Output of a DFT surrogate for real and hypothetical materials:

Calculations on Au3Be on amorphous HfSiO4 with ML-r2SCAN (remark: a learned potential made the glass; this method failed a lab check) yield an effective work function of 4.49 eV.
With ML-r2SCAN, we obtain for Hf$_4$FeNiN$_2$ (P-6m2, hexagonal) an estimated bandgap energy of 0.00 eV.
Calculations on the NbN(100)/1L-ZrSe$_2$ contact with ML-r2SCAN+rVV10 yield an unrelaxed separation energy per unit area of 1.42 J m-2.
Calculations on Si$_{0.54}$Sc$_{0.33}$Sr$_{0.13}$O$_{1.58}$N$_{0.08}$ glass with an ML model of a learned potential yield a density of 3.09 g/cm^3.